{"compound": "Mn₂ZrAs₄", "space_group": "C2/m", "method": "ML-r2SCAN meta-GGA", "total magnetic moment per atom [Bohr magnetons per atom]": 0.36}
{"compound": "Cu31Si12", "space_group": "P321", "method": "ML-GGA-PBEsol", "total magnetic moment per atom [Bohr magnetons per atom]": 0.00}